Provenance: each value below was estimated by a machine-learned model emulating the named method, and none was calculated or measured. Some random noise has been added.

Question: For a single Ag interstitial where ScNi5 meets SiGe(110) (remark: an idealized interface), what is the segregation energy (minimum dopant energy over interface sites minus its energy within the semiconductor) in surrogate r2SCAN? Answer: about -2.3 eV.
Within the surrogate r2SCAN approximation, the best-site segregation energy for the Sc_i defect at the interface that Si(001) forms with Pd3B (remark: an idealized interface) takes the value -3.27 eV.
Estimated best-site segregation energy for an interstitial Sc atom at the YGe (CrB type)/Si(110) interface (remark: an idealized interface) (surrogate r2SCAN): about -1.9 eV.
For reference, the surrogate r2SCAN segregation energy per atom (most stable interface position minus a position inside the semiconductor) for substitutional Be in the interfacial region of NbN/Ge(001) (remark: an idealized interface) is about -0.7 eV.
If surrogate r2SCAN is used for one Cr atom in an interstitial position at the interface between Pt and Si(110) (remark: an idealized interface), the resulting dopant segregation energy is -1.7 eV.
